At the ML-r2SCAN level, La12Sn3TcO24 (R-3) shows a hole mass of 11.6 m_e.

At the ML-r2SCAN level, the ZnLa8O10 (1 0 0) surface (I4_1md) shows a surface energy of 0.73 J/m².

According to ML-r2SCAN, the LiS2 (1 1 -1) surface (P2_1/c) has an ionization potential of 5.18 eV.

At the ML-r²SCAN+rVV10 level, cubic C(110) with a cubic NaF(100) overlayer (remark: this method failed a lab check) shows a work of separation of 0.26 J/m².